Estimates, from a fitted model

For each compound: ML-estimated lattice constant a [Å]; ML-estimated energy of formation [eV atom⁻¹]; ML-estimated thermal conductivity λ [W/(cm K)]; ML-estimated atomic volume [Å³]
rhombohedral Sr3MnIrO6 (space group R-3c), 10.02, -2.41, 0.0198, 13.70
cubic Dy3Sc2Al3O12 (space group Ia-3d), 12.49, -3.77, 0.050, 11.57
tetragonal Y10S19 (space group P42/n), 6.121, -2.04, 0.0227, 20.5
rhombohedral Ge0.93Sn0.08S (space group R3m), 6.36, -0.35, 0.0099, 21.8
cubic CuCr1.74Ti0.26Se4 (space group Fd-3m), 10.61, -0.69, 0.0154, 19.84
cubic YbMgGaH4 (space group P213), 6.50, -0.41, 0.0231, 11.78
trigonal Na2MoF6 (space group P-3m1), 5.276, -2.86, 0.0270, 14.10
hexagonal La0.9Mn0.1Cu2 (space group P6/mmm), 5.735, -0.15, 0.136, 19.74
tetragonal Co5HgSe (space group P4/mmm), 4.203, -0.01, 0.091, 13.62
Remeika phase Pr3Sn13Co4, 9.37, -0.41, 0.088, 22.1
CeC (space group Fm-3m), 5.387, -0.48, 0.117, 18.72
LiCrFeF6 (space group Fd-3m), 7.22, -2.88, 0.0210, 11.42
hexagonal Er6As2Os (space group P-62m), 8.39, -0.84, 0.0225, 23.9
SeCl3.2O0.8 (space group F-43m), 11.07, -0.50, 0.0086, 26.3
cubic DyFe1.26Mn0.74 (space group Fd-3m), 7.41, -0.10, 0.054, 17.43
Er2Cd5S8 (space group F-43m), 7.78, -1.24, 0.0215, 23.4
tetragonal GaNi2GeB2 (space group I4/mmm), 3.862, -0.23, 0.304, 10.91
rhombohedral Sc6MoO12 (space group R-3), 9.25, -3.49, 0.0400, 11.45
hexagonal Cs3Mo15Se17 (space group P63/m), 10.00, -0.72, 0.0146, 24.3
cubic Lu2CdO4 (space group Fd-3m), 9.88, -3.14, 0.053, 14.32
Cd5In2Te8 (space group F-43m), 6.52, -0.46, 0.0172, 33.7
Er2FePdO5 (space group P4/mbm), 6.97, -2.67, 0.0253, 12.09
rhombohedral SmSrO3 (space group R-3c), 6.055, -3.32, 0.0247, 15.61
cubic K2LiFeC6N6 (space group Fm-3m), 10.24, -0.19, 0.0182, 16.49
cubic Ga3Lu0.55Y0.45 (space group Pm-3m), 4.351, -0.56, 0.393, 18.74
cubic Ti0.91Zr0.09PdSn (space group F-43m), 6.33, -0.67, 0.060, 19.47
Ba2CaCuO4 (space group P4/mmm), 4.583, -2.49, 0.0199, 16.62
Hf0.04Ta0.96C0.94 (space group Fm-3m), 4.667, -0.75, 0.449, 11.11
ErGe0.92Si0.08Au (space group P63mc), 4.468, -0.81, 0.0200, 20.0
Zr2P3Sn2 (space group R3m), 4.215, -0.87, 0.130, 20.9
K3FeSi2O7 (space group P63/mmc), 7.27, -2.56, 0.0258, 14.77
cubic CaAsF6 (space group Fm-3m), 8.52, -2.90, 0.0357, 17.19